Throughout this document, values are a machine-learned model's estimates of what the named functional would produce, not calculations or measurements. Some random noise has been added.

This section concerns a complex of Pt on a host lattice site and Y at a site normally held by Si at nearest-neighbour separation in Si, whose pair dissociation energy (energy needed to split the neutral pair into isolated neutral defects) in ML-estimated HSE06 is about 2.0 eV.
In the ML-estimated HSE06 description of a vacancy decorated with two Mg on adjacent substitutional sites in germanium after capturing a single vanadium interstitial, the interstitial detachment energy (cost of moving the added interstitial far from the cluster, all species neutral) is about 2.7 eV.
The segregation energy (final minus initial energy as the dopant leaves the semiconductor interior for the best interface site) that ML-estimated r2SCAN assigns to the O interstitial at the junction of ErSi and Ge(001) (remark: an idealized interface) is -3.01 eV.
The short answer is that the ML-estimated r2SCAN relaxed separation energy per unit area for the Au(111)/Sr-ended orthorhombic perovskite-type SrHfO3(101) boundary decorated with B at 0.29 monolayer coverage (remark: not checked against measurements) is 1.6 J/m2.
Turning to substitutional Mo on the Si site and In on the Si sublattice in adjacent positions in the silicon lattice (remark: all defects neutral), the ML-estimated HSE06 defect-pair binding energy amounts to about 0.0 eV.
If ML-estimated HSE06 is used for one Au atom in an interstitial position trapped by a vacancy with three Be on neighbouring lattice sites in silicon, the resulting incremental binding energy (separate cluster and interstitial minus the combined complex, all neutral) is 4.5 eV.
The ML-estimated r2SCAN prediction for the energy of segregation (dopant at the optimal interface site minus dopant in the semiconductor) of the Pd interstitial placed at the Cr3Ga (relaxed from COD 1524415)-on-Si(001) interface (remark: an idealized interface) is -2.55 eV.
The short answer is that the ML-estimated r2SCAN relaxed work of separation (impurity left on the energetically preferred surface) for the Ag(001)/FeB-type HfSi(111) interface after the addition of an amount of S equivalent to 1.17 ML (remark: not checked against measurements) is 1.4 J/m².
Density functional theory with ML-estimated HSE06 puts the binding energy (neutral pair relative to its separate neutral parts, positive if bound) for Mg on a host lattice site immediately neighbouring an interstitial Al atom in C at 7.5 eV.
The relaxed work of separation for MoN-ended MoN(11-20) (δ-MoN structure) coated with Bi(0001), with N at an areal density of 10.8 nm^-2 at the boundary (remark: not checked against measurements), according to ML-estimated r2SCAN, is about 0.3 J/m².
Question: For the first-neighbour pair formed by the Y-on-Cu substitution and Cr on the Cu sublattice in Cu2O, what is the pair stabilization energy (energy saved by combining two neutral defects into a neutral complex) in ML-estimated HSE06? Answer: 0.7 eV.
The short answer is that the ML-estimated r2SCAN+rVV10 relaxed separation work for the Sn(100)/scheelite-type HfGeO4(001) stack with 4.3e14 atoms/cm² of B between the layers (remark: this method failed a lab check: a work of adhesion's change between two substrates) is 0.7 J/m2.
The predicted attachment energy (one extra neutral interstitial joining a neutral cluster, positive if bound) for the vacancy-centred SnV cluster in Ge after capturing the Co_i defect, using ML-estimated HSE06, is 3.06 eV.
In ML-estimated HSE06, the binding energy associated with the Br_Si substitutional defect adjacent to the Fe-on-Ge substitution in SiGe (remark: all defects neutral) is about 2.1 eV.
Question: For an extra Cu atom between lattice sites at the interface between NbAl3 (D022) and Si(001) (remark: an idealized interface), what is the minimum segregation energy (interface minus semiconductor interior, at the most favourable site) in ML-estimated r2SCAN? Answer: about -0.94 eV.
For the binding energy (drop in energy from two distant neutral defects to one neutral pair) of Mo occupying one Ge site next to Au at an interstitial site in germanium, ML-estimated HSE06 yields 1.0 eV.
If you need the pair stabilization energy (energy saved by combining two neutral defects into a neutral complex) for BN (P63/mmc) in which the V_N defect has captured Al at an interstitial site, ML-estimated HSE06 gives 4.4 eV.
